Estimated by a model fitted to DFT

ML-estimated r2SCAN+rVV10 run on fcc Cu(111) deposited on tetragonal TmOI(001) (remark: this method failed a lab check: work of separation) finished: work of separation = 0.53 J m-2
ML-estimated r2SCAN+rVV10 run on monoclinic LaTaO4(100) deposited on antifluorite K2Te(110) finished: work of separation = 0.79 J m-2
ML-estimated r2SCAN+rVV10 run on rhombohedral KLaTe2(0001) deposited on orthorhombic YCuS2(100) finished: work of separation = 0.27 J m-2
ML-estimated r2SCAN+rVV10 run on TaN(10-10) (P-6m2) deposited on antifluorite Na2Te(110) (remark: this method failed a lab check: work of separation) finished: work of separation = 0.43 J m-2
ML-estimated r2SCAN+rVV10 run on rhombohedral Ni3S2(21-31) deposited on tetragonal Ta2Ni(101) finished: work of separation = 3.65 J m-2
ML-estimated r2SCAN+rVV10 run on L12 ScRh3(110) deposited on cubic Ba3SnO(110) finished: work of separation = 1.79 J m-2
ML-estimated r2SCAN+rVV10 run on fcc Pt(100) deposited on face-centered cubic Ni(100) finished: work of separation = 4.86 J m-2
ML-estimated r2SCAN+rVV10 run on P4/mmm CuAu(101) on Pbcn AlTaO4(001) (remark: this method failed a lab check: work of separation) finished: work of separation = 1.04 J m-2
ML-estimated r2SCAN+rVV10 run on trigonal NiTe2(0001) deposited on cubic ZnS(111)A (remark: this method failed a lab check: work of separation) finished: work of separation = 0.42 J m-2
ML-estimated r2SCAN+rVV10 run on bcc Mo(110) deposited on hexagonal HfB2(0001) finished: work of separation = 5.41 J m-2
ML-estimated r2SCAN+rVV10 run on film of TiN(001) on La2O3(0001) (remark: this method failed a lab check: a work of adhesion's change between two substrates) finished: work of separation = 1.02 J m-2
ML-estimated r2SCAN+rVV10 run on P42/mnm MoO2(100) on Fm-3m Ag(110) finished: work of separation = 0.87 J m-2
ML-estimated r2SCAN+rVV10 run on tetragonal CrO2(110) deposited on cubic CuI(110) (remark: this method failed a lab check: work of separation) finished: work of separation = 0.94 J m-2
ML-estimated r2SCAN+rVV10 run on L12 CuAu3(100) deposited on hexagonal SrAs(10-10) (remark: this method failed a lab check: work of separation) finished: work of separation = 1.91 J m-2
ML-estimated r2SCAN+rVV10 run on monoclinic ScNbO4(110) deposited on orthorhombic ScAlO3(100) finished: work of separation = 1.78 J m-2
ML-estimated r2SCAN+rVV10 run on cubic MgAu(110) deposited on cubic YB12(110) finished: work of separation = 2.16 J m-2
ML-estimated r2SCAN+rVV10 run on film of Pd(111) on Ni2Si(101) (remark: this method has passed no lab check, and failed one on pairs that react) finished: work of separation = 4.24 J m-2
ML-estimated r2SCAN+rVV10 run on Fm-3m HfC(100) on P-421m BaSe3(001) (remark: this method failed a lab check: work of separation) finished: work of separation = 1.04 J m-2
ML-estimated r2SCAN+rVV10 run on tetragonal Ta2Ni(110) deposited on cubic ScPt3(111) finished: work of separation = 5.08 J m-2
ML-estimated r2SCAN+rVV10 run on fcc Cu(100) deposited on hexagonal PbI2(0001) [4H polytype] (remark: this method failed a lab check: work of separation) finished: work of separation = 0.44 J m-2
ML-estimated r2SCAN+rVV10 run on tetragonal CaHI(001) deposited on tetragonal AcOCl(001) finished: work of separation = 0.21 J m-2
ML-estimated r2SCAN+rVV10 run on Fm-3m Ag(100) on P4/mmm FePt(001) finished: work of separation = 2.69 J m-2
ML-estimated r2SCAN+rVV10 run on α-Ti2Se(100) deposited on tetragonal Ni2B(110) finished: work of separation = 3.86 J m-2
ML-estimated r2SCAN+rVV10 run on Fm-3m La(100) on F-43m AlP(100) (remark: this method failed a lab check: work of separation) finished: work of separation = 2.58 J m-2
ML-estimated r2SCAN+rVV10 run on Pnma PtSi(011) on Pnma PdGe(011) finished: work of separation = 2.68 J m-2
ML-estimated r2SCAN+rVV10 run on CsCl-type NdCd(111) deposited on trigonal HfS2(0001) (remark: this method failed a lab check: work of separation) finished: work of separation = 1.58 J m-2
ML-estimated r2SCAN+rVV10 run on Pm-3m HoHg(111) on P6/mmm HfB2(10-11) finished: work of separation = 2.79 J m-2
ML-estimated r2SCAN+rVV10 run on Pm-3n Nb3Te(100) on Pm-3m MgPd(110) finished: work of separation = 2.37 J m-2
ML-estimated r2SCAN+rVV10 run on tetragonal ZrH2(112) deposited on cubic AuZn(100) finished: work of separation = 2.21 J m-2
ML-estimated r2SCAN+rVV10 run on fluorite-type NiSi2(110) deposited on cubic Cu3TaS4(110) (remark: this method failed a lab check: work of separation) finished: work of separation = 1.03 J m-2
ML-estimated r2SCAN+rVV10 run on L21 Co2MnGe(100) deposited on antiperovskite Ti3AlC(100) finished: work of separation = 5.81 J m-2
ML-estimated r2SCAN+rVV10 run on kagome CoSn(10-10) deposited on marcasite-type CuSe2(001) finished: work of separation = 1.88 J m-2